Estimates for ideal, clean interfaces

Calculations on trirutile MgSb2O6 (100) grown on olivine-type BeAl2O4 (010) with ML-r2SCAN+rVV10 yield a work of separation of 1.4 J m⁻².
With ML-r2SCAN+rVV10, we obtain for cubic TiRu (111) grown on fcc Rh (111) a work of separation of 4.7 J m⁻².